Crystal  Symmetry  System  Method  Remark  Result
SrSn0.5Ti0.5O3/KTaO3 on SrZr0.5Sn0.5O3(001)  -  -  an ML model of a dielectric-dependent hybrid+SOC  this method failed a lab check  barrier height for electrons going from the first layer to the second layer -1.1 eV
TiCoIr6  P4/mmm  -  ML-r2SCAN  -  formation energy from the elements -0.4 eV/atom
trigonal Ba2 Mg9 Pt1 Sn14 Zn3  P3m1  -  ML-r2SCAN  -  plasma energy 3.0 eV
cubic H1 La1 O6 Se2  Pa$\bar{3}$  -  ML-r2SCAN  without LO-TO splitting  highest-frequency Γ mode without LO–TO splitting 2746 cm⁻¹
cubic Co(110)/cubic ZnS(110)  -  -  ML-r²SCAN+rVV10  this method failed a lab check  W$_{sep}$ 1.9 J m-2
monoclinic Ba1 O8 Ta2 Zr1  C2/m  (100) surface, from the bulk band edges  ML-r2SCAN  -  valence band maximum below the vacuum level 7.5 eV
orthorhombic P(010)/cubic MgAl$_{2}$O$_{4}$(110)  -  -  ML-r²SCAN+rVV10  this method failed a lab check  W$_{sep}$ 0.4 J m-2
monoclinic O6 Pu1 Rb2 Sr2  C2/m  -  ML-r2SCAN  -  electron effective mass m* 25 m0
triclinic C$_{9}$H$_{11}$N$_{3}$O$_{2}$  P$\bar{1}$  -  ML-r²SCAN+rVV10  -  formation energy from the elements -0.2 eV/atom
rhombohedral At1 Cl17 Hf2 Li2 U2  R3m  -  ML-r²SCAN+rVV10  -  hole eff. mass 26 m0
tetragonal Ag1 La2 Mg4 P3  P$\bar{4}$m2  -  ML-r2SCAN  -  K$_{0}$ 67 GPa
monoclinic As11 Be2 Cs6 Ge4 Tl3 Zn2  P2$_{1}$/m  -  ML-r²SCAN+rVV10  -  hole eff. mass 0.9 m0
GaAsSb (50% Sb)/AlGaAs (50% Al) heterojunction, coherently strained to (001)-oriented GaAs  -  -  ML-HSE06+SOC  this method failed a lab check  barrier height for holes going from the first layer to the second layer 1.0 eV
hexagonal Ag1 Ca1 Sb1  P$\bar{6}$2m  -  ML-r²SCAN+rVV10  -  shear modulus μ 33 GPa
In(101) on a LaInO$_{3}$(100) substrate  -  -  ML-r²SCAN+rVV10 with HSE06 band edges  -  n-type Schottky barrier 1.2 eV
cubic H3 Ru1 Y1  Pm$\bar{3}$m  (110) surface  ML-r²SCAN+rVV10  -  work function φ 3.6 eV
monoclinic ordered Ba$_{2.5}$Sr$_{0.5}$Pt$_{2}$  C2/m  -  ML-r2SCAN  -  plasma energy 2.0 eV
VAu$_{2}$/ZnTe(110) Schottky contact  -  -  ML-r²SCAN with HSE06 band edges  this method failed a lab check  n-type Schottky barrier 1.2 eV
cubic Cu$_{3}$TaSe$_{4}$(100)/tetragonal Pb$_{2}$ZrTiO$_{6}$(110) [perovskite (100)] heterojunction  -  -  ML-r²SCAN+rVV10 with HSE06 band edges  -  barrier height for holes going from the film to the substrate 0.2 eV
tetragonal Fe3 Mg1 Sn1 Zr1  P4/mmm  -  ML-r2SCAN  -  formation energy from the elements 0.0 eV/atom
monoclinic Dy5 O7  C2/m  (203) surface  ML-r²SCAN+rVV10  -  work function φ 2.7 eV
hexagonal Al2 Ni3 Y1  P6/mmm  -  ML-r2SCAN  -  shear modulus μ 76 GPa
non-crystalline niobium silicon zirconium oxide (Si/(Nb+Si+Zr) = 0.47, Zr/(Nb+Si+Zr) = 0.04)  -  -  ML-r²SCAN+rVV10  a learned potential made the glass  density (d) 3.3 g/cc
orthorhombic O5 Pb1 Si2  Pmmn  (001) surface, from the bulk band edges  ML-HSE06  -  valence band maximum below the vacuum level 5.7 eV
orthorhombic ordered Rb$_{0.5}$K$_{0.5}$GaO$_{2}$  Pbca  (001) surface  ML-r²SCAN+rVV10  -  surface energy per unit area 1.0 J m-2
tetragonal B1 In1 W1  P4mm  -  ML-r2SCAN  -  K$_{0}$ 139 GPa
orthorhombic Ga1 N2 Na3  Ibam  Ga–Na antisite pair, charge: 0  ML-r2SCAN  -  close anti-site pair energy 2.4 eV
monoclinic C3 Ca2 Mn2  C2/m  -  ML-r2SCAN  -  formation energy from the elements -0.1 eV/atom
monoclinic RaTe (radium telluride)  P2/m  -  ML-HSE06  -  estimated electronic band gap 2.4 eV
Pb(111) on Zr-ended SrZrO3(101) (orthorhombic perovskite structure)  -  -  ML-r²SCAN+rVV10  this method failed a lab check  W$_{sep}$ 0.6 J m-2
non-crystalline tin zinc silicon indium oxide (Zn/(Sn+Zn+Si+In) = 0.29, Si/(Sn+Zn+Si+In) = 0.21, In/(Sn+Zn+Si+In) = 0.19)  -  -  ML-r²SCAN+rVV10  a learned potential made the glass  density (d) 5.5 g/cc
cubic Cl6 Fr2 Na1 Y1  Fm$\bar{3}$m  -  ML-r²SCAN+rVV10  -  hole eff. mass 2.5 m0